Machine-learning estimates for known or invented materials

We ran ML-r2SCAN+U+rVV10 on Y₂Hg₄O₃F₈ (#2) and found that its shear modulus is 23 GPa.

We ran ML-r2SCAN+rVV10 on C-B-In glass (36 at.% B and 26 at.% In, balance C, 2.629 g/cc) (remark: a learned potential made the glass) and found that its energy of formation is 0.2 eV/atom.

When tellurium zirconium niobium oxide glass (Zr/(Te+Zr+Nb) = 0.26, Nb/(Te+Zr+Nb) = 0.11) is calculated with ML-r2SCAN+rVV10 (remark: a learned potential made the glass), the density (d) is 5.3 g/cm³.

When the titanium niobium carbide TiNb₂C₃ (#164) is calculated with ML-r²SCAN, the resistivity ρ at 300 K is 26 μΩ-cm.

We ran ML-r2SCAN with HSE06's shift on amorphous La77Al23 oxide (remark: a learned potential made the glass; this method failed a lab check) and found that its estimated Tauc optical gap is 5.2 eV.

We ran ML-r2SCAN+rVV10 on the IrNiSe₄ homobilayer (remark: this method failed a lab check) and found that its work of separation is 0.62 J m⁻².

We ran ML-r2SCAN+rVV10 on Ca₃Cu₂ intermetallic (#36) and found that its estimated electronic band gap is 0.0 eV.

When the In₀.₆₈₇₅Al₀.₀₆₂₅Ga₀.₂₅As/In₀.₅₆₂₅Al₀.₁₈₇₅Ga₀.₂₅As heterojunction on a (001) GaAs₀.₅Sb₀.₅ substrate is calculated with ML-HSE06 + SOC (remark: this method failed a lab check), the valence band step from the second layer to the first layer is 0.1 eV.

We ran ML-r2SCAN+rVV10 on 1L PbI₂ supported on 1T-TaSe₂ and found that its unrelaxed interfacial cleavage energy is 0.2 J m⁻².

When the francium zirconium selenide Fr₂ZrSe₃ (#2) is calculated with ML-r2SCAN+rVV10, the shear modulus is 6 GPa.

We ran ML-r2SCAN+rVV10 with HSE06 band edges on cubic NbRuSb(100) deposited on cubic Si(100) and found that its valence band step from the substrate to the film is -0.2 eV.

When Sb-Te-Ge-Se glass (29 at.% Te, 25 at.% Ge and 15 at.% Se, balance Sb) is calculated with ML-r2SCAN+rVV10 (remark: a learned potential made the glass), the tensile modulus is 26 GPa.

We ran ML-BEEF-vdW, on RPBE's structures on the (010) face of magnesium scandium sulfide Mg₄Sc₃S₈ (#25) and found that its ΔE_ads of H* (DFT, BEEF-vdW) is 0.2 eV.

We ran ML-PBEsol on InGa₂Co₃ intermetallic (#129) and found that its bulk modulus B is 163 GPa.

When Ca₉MgGa₂Sn₉ intermetallic (#12) is calculated with ML-r²SCAN, the bulk modulus B is 42 GPa.

When the (101̄0) face of zinc molybdenum nitride ZnMoN₂ (#186) is calculated with ML-r²SCAN, the IP is 4.1 eV.

We ran ML-r²SCAN on Zn3BeSe4 (R3m) and found that its r2SCAN-BTE orientationally averaged lattice thermal conductivity at 300 K in the isotopically pure limit is 16 W/mK.

When Y₆Ge₂Te₃Se (#12) is calculated with ML-r2SCAN+rVV10, the estimated electronic band gap is 0.0 eV.

We ran ML-r2SCAN+rVV10 on tetragonal MgF₂(110)/tetragonal BaHfN₂(001) (remark: this method failed a lab check) and found that its work of separation is 0.4 J m⁻².

We ran ML-HSE06 on the rubidium hafnium chloride Rb₂HfCl₆ (#225) and found that its estimated electronic band gap is 5.4 eV.

We ran ML-r2SCAN with HSE06 band edges on Y on the Np site in thallium yttrium neptunium oxide Tl₂YNpO₈ (#65) (in the growth regime where the defect forms most readily) (remark: further charges may be stable) and found that its formation energy for EF in the middle of the band gap is 3.5 eV.

We ran ML-r²SCAN on the rubidium mercury fluoride RbHgF₃ (#221) and found that its optical dielectric constant is 2.8.

When In on Se's site in Ca2ScAlSe5 (Cmc21) (in the growth that favours it most) is calculated with ML-r2SCAN+rVV10 with HSE06 band edges (remark: further charges may be stable), the formation energy for EF in the middle of the band gap is 2.4 eV.

We ran ML-HSE06 on the rubidium barium titanium selenide RbBaTi₂Se₅ (#74) and found that its estimated electronic band gap is 0.9 eV.